# A fitted model's guesses for real and hypothetical materials (not calculations)

Within ML-r2SCAN, Ti₃Pt₅ on a BAs(001) substrate is found to have an interfacial energy γ of 1.11 J/m².
HfH₂ on a H-terminated diamond(001) substrate was studied in ML-r2SCAN, where its interfacial energy γ equals 1.85 J/m².